| Compound | Symmetry | Case | Functional | Remark | Result |
|---|---|---|---|---|---|
| CaZrF6 | R-3 | (10-11)-oriented surface | ML-r2SCAN+rVV10 | - | ionisation energy 9.56 eV |
| Tl3Mg2PaS6 | C2/m | - | ML-DFT (r2SCAN) | - | elastic shear modulus 23.3 GPa |
| LiNbO3-type MgSnO3 | - | substitutional Li impurity at the Mg site (Li_Mg) | ML-r2SCAN with HSE06 band edges | further charges may be stable | (0/−1) acceptor level above the valence band 1.38 eV |
| glassy (SiO2)0.756(Al2O3)0.163(MgO)0.081 | - | - | ML-DFT (r2SCAN) | a learned potential made the glass | ΔEf -2.96 eV atom⁻¹ |